1. amorphous Fe–Si–H (35 at.% Fe, 50 at.% Si and 15 at.% H, 2.553 g/cm3): ML-DFT-r2SCAN (remark: a learned potential made the glass) static relative permittivity ε$_{r}$ 17.6
2. amorphous Sr–B–H (53 at.% Sr, 32 at.% B and 15 at.% H, 2.312 g/cm3): ML-DFT-r2SCAN (remark: a learned potential made the glass) static relative permittivity ε$_{r}$ 13.7
3. amorphous As53Se47: ML-DFT-r2SCAN (remark: a learned potential made the glass) static relative permittivity ε$_{r}$ 11.8
4. amorphous Si72C14H7N7 at 2.263 g/cm³: ML-DFT-r2SCAN (remark: a learned potential made the glass) static relative permittivity ε$_{r}$ 15.5
5. amorphous As43Ge17Se25S15: ML-DFT-r2SCAN (remark: a learned potential made the glass) static relative permittivity ε$_{r}$ 11.4
6. amorphous silicon aluminum boron magnesium oxide (Al/(Si+Al+B+Mg) = 0.09, B/(Si+Al+B+Mg) = 0.08, Mg/(Si+Al+B+Mg) = 0.02): ML-DFT-r2SCAN (remark: a learned potential made the glass) static relative permittivity ε$_{r}$ 4.01
7. amorphous Zr69Al16Hf8Si7 oxide: ML-DFT-r2SCAN (remark: a learned potential made the glass) static relative permittivity ε$_{r}$ 19.5
8. amorphous Si-Y-Al-O-N (cation ratio Si:Y:Al = 67:25:8, N/(N+O) = 0.43): ML-DFT-r2SCAN (remark: a learned potential made the glass) static relative permittivity ε$_{r}$ 10.1
9. amorphous Ba–N (73 at.% Ba and 27 at.% N, 2.488 g/cm3): ML-DFT-r2SCAN (remark: a learned potential made the glass) static relative permittivity ε$_{r}$ 17.2
10. amorphous B53Al47 oxynitride with 28% N: ML-DFT-r2SCAN (remark: a learned potential made the glass) static relative permittivity ε$_{r}$ 6.63
11. amorphous TaSiHfO$_{x}$ (Ta:Si:Hf = 63:30:7): ML-DFT-r2SCAN (remark: a learned potential made the glass) static relative permittivity ε$_{r}$ 12.0
12. amorphous Si-Al-La-O-N (cation ratio Si:Al:La = 54:40:6, N/(N+O) = 0.41): ML-DFT-r2SCAN (remark: a learned potential made the glass) static relative permittivity ε$_{r}$ 9.0
13. amorphous Fe50Al26Ti24 oxide: ML-DFT-r2SCAN (remark: a learned potential made the glass) static relative permittivity ε$_{r}$ 16.1
14. amorphous Hf-Zr-Al-O-N (cation ratio Hf:Zr:Al = 77:19:4, N/(N+O) = 0.33): ML-DFT-r2SCAN (remark: a learned potential made the glass) static relative permittivity ε$_{r}$ 23.8
15. amorphous Al57Zr23Ta20 oxide: ML-DFT-r2SCAN (remark: a learned potential made the glass) static relative permittivity ε$_{r}$ 14.0
16. amorphous Zr-Hf-O-N (cation ratio Zr:Hf = 80:20, N/(N+O) = 0.11): ML-DFT-r2SCAN (remark: a learned potential made the glass) static relative permittivity ε$_{r}$ 24.6
17. amorphous Al55Si27Hf18 oxide: ML-DFT-r2SCAN (remark: a learned potential made the glass) static relative permittivity ε$_{r}$ 8.6
18. amorphous Si69Co23Al8 oxide: ML-DFT-r2SCAN (remark: a learned potential made the glass) static relative permittivity ε$_{r}$ 4.98
19. amorphous Ge35Sb11Se26Te28: ML-DFT-r2SCAN (remark: a learned potential made the glass) static relative permittivity ε$_{r}$ 27.5
20. amorphous In-Si-O-N (cation ratio In:Si = 63:37, N/(N+O) = 0.35): ML-DFT-r2SCAN (remark: a learned potential made the glass) static relative permittivity ε$_{r}$ 14.4
21. amorphous Ag60Zr27Ga13 oxide: ML-DFT-r2SCAN (remark: a learned potential made the glass) static relative permittivity ε$_{r}$ 18.4
22. amorphous Si49Al26Y25 oxynitride with 18% N: ML-DFT-r2SCAN (remark: a learned potential made the glass) static relative permittivity ε$_{r}$ 9.4
23. amorphous titanium barium oxide (Ba/(Ti+Ba) = 0.17): ML-DFT-r2SCAN (remark: a learned potential made the glass) static relative permittivity ε$_{r}$ 26.0
24. amorphous Nb59Ca25Si16 oxide: ML-DFT-r2SCAN (remark: a learned potential made the glass) static relative permittivity ε$_{r}$ 16.2
25. amorphous SnInZnTiO$_{x}$ (Sn:In:Zn:Ti = 40:26:24:10): ML-DFT-r2SCAN (remark: a learned potential made the glass) static relative permittivity ε$_{r}$ 16.1
26. amorphous TaInBaO$_{x}$ (Ta:In:Ba = 63:20:17): ML-DFT-r2SCAN (remark: a learned potential made the glass) static relative permittivity ε$_{r}$ 16.7
27. amorphous La51Ta21Hf14Bi14 oxide: ML-DFT-r2SCAN (remark: a learned potential made the glass) static relative permittivity ε$_{r}$ 23.5
28. amorphous W-B-Mg-O-N (cation ratio W:B:Mg = 70:26:4, N/(N+O) = 0.36): ML-DFT-r2SCAN (remark: a learned potential made the glass) static relative permittivity ε$_{r}$ 13.2
29. amorphous SrInHfWO$_{x}$ (Sr:In:Hf:W = 70:18:9:3): ML-DFT-r2SCAN (remark: a learned potential made the glass) static relative permittivity ε$_{r}$ 14.5
30. amorphous B-Al-O-N (cation ratio B:Al = 55:45, N/(N+O) = 0.36): ML-DFT-r2SCAN (remark: a learned potential made the glass) static relative permittivity ε$_{r}$ 6.72
31. amorphous Zn–Te–S (8 at.% Zn, 17 at.% Te and 75 at.% S): ML-DFT-r2SCAN (remark: a learned potential made the glass) static relative permittivity ε$_{r}$ 10.2
32. amorphous Ga–Se–S (28 at.% Ga, 61 at.% Se and 11 at.% S): ML-DFT-r2SCAN (remark: a learned potential made the glass) static relative permittivity ε$_{r}$ 10.8